Ge4Y4O11 (space group P1) was studied in ML-DFT-r2SCAN, where its ε(0) equals 15.8. Within ML-DFT-r2SCAN, a (212)-oriented surface of V2MoSb (space group P4_2/mmc) is found to have a surface energy γ of 2.19 J/m^2. Within ML-r2SCAN with HSE06 band edges, ScRh3 on InAlAs2(001) (remark: this method failed a lab check) is found to have an n-type Schottky barrier of 0.46 eV. A (111)-oriented surface of Ac5InAs4 (space group Cmcm) was studied in ML-DFT-r2SCAN, where its workfunction equals 3.02 eV. crystalline HfTiN2 on amorphous HfSiO4 with 7 O/nm² between them was studied in ML-DFT-r2SCAN (remark: a learned potential made the glass; this method failed a lab check), where its effective work function (EWF) equals 5.25 eV. Within ML-r2SCAN+U, K3CoO4 (space group Fmm2) is found to have an average electron effective mass of 12.5 m₀. A (100)-oriented surface of TcSi (space group P2_13) was studied in ML-DFT-r2SCAN, where its workfunction equals 4.45 eV. amorphous Si1O1.22N0.52 on InP was studied in ML-r2SCAN with hybrid band edges (remark: a learned potential made the glass; this method failed a lab check), where its CBO (Si1O1.22N0.52 relative to InP) equals 3.88 eV. Within ML-r2SCAN+U, NaGe2VC6 (space group Pmc2_1) (absolute temperature 300 K) is found to have a lattice thermal conductivity without isotope scattering of 12.5 W/(m·K). Within ML-r2SCAN+rVV10, PtSn15Te16 (space group Im-3m) is found to have a bulk modulus of 47.7 GPa. Within ML-r2SCAN+rVV10, cubic Mg2Sn(111) covered by monoclinic AlGa3N4(010) [wurtzite (11-20)] (remark: this method failed a lab check) is found to have an ideal work of separation (W_sep) of 1.18 J/m^2. Ac2PrThCrCoO10 (space group P21/c) was studied in ML-r2SCAN+U (remark: 4f levels left out), where its predicted band-gap energy equals 0.79 eV. Within ML-HSE06 with spin–orbit coupling, an In0.3125Al0.4375Ga0.25As0.1875P0.8125/AlAs heterostructure on In0.375Ga0.625As(001) (remark: this method failed a lab check) is found to have a conduction band discontinuity ΔE_c (positive if higher in AlAs) of -0.01 eV. BaLaAlTiO6 (space group R3) was studied in ML-r2SCAN+rVV10, where its E_form equals -3.55 eV atom⁻¹. Within ML-DFT-r2SCAN, Co3Pt7 (space group C2/m) is found to have a resistivity ρ at 300 K of 12.5 micro-ohm cm. amorphous Lu32Al31Hf22Mg15 oxide was studied in ML-r2SCAN+rVV10 (remark: a learned potential made the glass), where its ΔE_f equals -3.49 eV atom⁻¹. Within ML-r2SCAN+rVV10, amorphous SiLaBOxNy (Si:La:B = 71:21:8, O:N = 26:74) (remark: a learned potential made the glass) is found to have a ρ of 3.84 g/cm³. Within ML-DFT-r2SCAN, SrNi2In2 (space group P3m1) is found to have an ω_p of 4.63 eV. Within ML-DFT-r2SCAN, Nd2BiVO8 (space group I-4m2) (remark: 4f levels left out) is found to have a predicted band-gap energy of 1.82 eV. Within ML-r2SCAN+U, Cu2GaCrO4 (space group P-3m1) is found to have an average electron effective mass of 0.69 m₀. LaWThSi2 (space group I-4m2) was studied in ML-DFT-r2SCAN, where its ω_p equals 2.88 eV. La8Al3Te6Rh4Au3 (space group I4mm) was studied in ML-DFT-r2SCAN, where its intraband plasma energy at the r2SCAN level equals 2.31 eV. Within ML-DFT-PBEsol, a (111)-oriented surface of V2ZnBe2 (space group P4/mbm) is found to have a workfunction of 4.40 eV. Mo2GeN (space group P6_3/mmc) was studied in ML-DFT-HSE06, where its predicted band-gap energy equals 0.00 eV. Within ML-DFT-r2SCAN, a Mg3Sr/a-HfO2 stack (remark: a learned potential made the glass; this method failed a lab check) is found to have an effective work function (EWF) of 3.21 eV. Within an ML model of a dielectric-dependent hybrid with spin–orbit coupling, an Y0.5La0.5ScO3/KNb0.5Ta0.5O3 heterostructure on PbSn0.5Ti0.5O3(001) (remark: this method failed a lab check) is found to have a conduction band discontinuity ΔE_c (positive if higher in KTa0.5Nb0.5O3) of -2.99 eV. Mg31NiO32 (space group Pm-3m) was studied in ML-r2SCAN+U, where its average electron effective mass equals 22.2 m₀. copper(II) perrhenate (space group P-1) was studied in ML-r2SCAN+U and HSE06, where its high-frequency relative permittivity equals 3.18. Sb-site Cu (CuSb) in double perovskite Sr2YSbO6 was studied in ML-r2SCAN with HSE06 band edges (remark: further charges may be stable), where its acceptor level (0/−1) above E_v equals 1.58 eV. A neutral Y vacancy defect (VY) in Y6CoRh (space group Pmn2_1) (Y-rich regime) was studied in ML-DFT-r2SCAN, where its formation energy equals 2.01 eV. Y8Ge3TeSe4 (space group R-3m) was studied in ML-r2SCAN+rVV10, where its E_form equals -1.73 eV atom⁻¹. ZrZn2 on BP(110) was studied in ML-DFT-r2SCAN, where its interface energy per unit area equals 0.90 J/m^2.